Estimates from a network trained on simulations for known or invented materials:

monoclinic VCrSiO5 (C2/c) / ML-r2SCAN shifted to the HSE06 gap / photovoltaic efficiency limit of a 0.5 μm film from direct optical transitions 2.8 %